Machine-learning estimates, not calculations

We ran surrogate r²SCAN+rVV10 on Fm-3m Cu(110) on Cmcm TiSi2(021) and found that its work per unit area to separate the interface into two free surfaces is 2.86 J/m2. We ran surrogate r²SCAN+rVV10 on a film of Be (10-11) [P63/mmc] on LaMg2 (111) [Fd-3m] and found that its work per unit area to separate the interface into two free surfaces is 2.3 J/m2.